# Predictions of a model fitted to DFT for known or invented materials (not first-principles results)

Crystal  Space group  Theory  Result
Gd3AlIn2Se9  P2/m  ML-HSE  electronic polarisability 63.9 Å³ per formula unit
ZnCuMg$_{14}$O$_{16}$  Pmmm  ML-r²SCAN  electron effective mass for density of states calculations 7.0 m0
LiHC$_2$O$_2$  P$\bar{1}$  ML-r²SCAN  electronic polarisability 5.38 Å³ per formula unit
IrPd5Cu4  P4/mmm  ML-r²SCAN  stiffness matrix element C$_{11}$ 272 GPa